{"compound": "VIr contact to Si (001)", "method": "ML-r²SCAN", "interface energy [J/m²]": 0.46}
{"compound": "tetragonal Gd2Pd2In", "space_group": "P4/mbm, #127", "method": "ML-r²SCAN", "shear modulus [GPa]": 33.5}
{"compound": "monoclinic Na2NiF4", "space_group": "P2_1/c, #14", "system": "(001) face, from the bulk band edges", "method": "ML-HSE", "ionization energy [eV]": 6.95}
{"compound": "tetragonal TiCuSbAs", "space_group": "P4/nmm, #129", "system": "(112) face", "method": "ML-r²SCAN", "work function [eV]": 4.59}